Estimates only: a machine-learned model predicted what each named method would give, and no value below is a calculation or measurement. Some random noise has been added.

For the Ir(111)/Pd2Si(11-21) (Fe2P structure) junction incorporating B impurities at 9.4e14 cm⁻² (remark: this method has passed no lab check, and failed one on pairs that react), the relaxed film-substrate work of separation expected from ML-estimated r2SCAN+rVV10 is 2.87 J/m2.
If you need the interfacial work of separation (both surfaces relaxed, impurity retained by the one that binds it more strongly) for an interface holding 10.2 atoms of H per square nanometre between Ir(001) and RuB2(110) (ruthenium diboride structure) (remark: this method has passed no lab check, and failed one on pairs that react), ML-estimated r2SCAN+rVV10 gives 3.1 J/m2.
Note on Sn(100)/RuSi(110) (caesium chloride structure) with Cr at 10.5 atoms per nm² between film and substrate (remark: not checked against measurements): relaxed adhesion energy (work per area to split the interface, minimized over which surface keeps the impurity) with ML-estimated r2SCAN is 2.7 J/m2.
ML-estimated r2SCAN+rVV10 relaxed work of adhesion for Rh(001) on rhombohedral trifluoride-type AlF3(10-10) with 7.5 atoms of N per square nanometre where the two meet (remark: this method failed a lab check: a work of adhesion's change between two substrates): 0.6 J/m2.
ML-estimated r2SCAN relaxed work of separation (cost per unit area of detaching the film, with the impurity on the more favourable face) for the Tl(0001)/MoSi2(001) (molybdenum disilicide structure) interface with an amount of Ti equivalent to 1.22 ML (remark: not checked against measurements): 1.8 J/m2.
For Ag(111) on TaN-ended Ta2N(-12-11) (ε-Fe2N structure) with F impurities at 1.1e15 cm⁻² trapped beneath the film (remark: this method has passed no lab check, and failed one on pairs that react), ML-estimated r2SCAN+rVV10 gives the relaxed separation work (lower of the values for leaving the impurity on the film or on the substrate) as 0.6 J/m².
The value we adopt for the ML-estimated r2SCAN relaxed interfacial work of separation of C-ended ζ-Fe2N-type W2C(110) coated with In(101), with F at a dose of 8.8e14 cm^-2 at the boundary (remark: not checked against measurements) is about 0.89 J/m2.
The ML-estimated r2SCAN number for the work of adhesion (energy per area to part the interface into relaxed surfaces, leaving the impurity where the energy is lower) of Pt(001) on Re-ended ReB2(0001) (rhenium diboride structure) with a sheet density of 1.1e15 S atoms per cm² between them (remark: not checked against measurements) is 0.5 J/m².
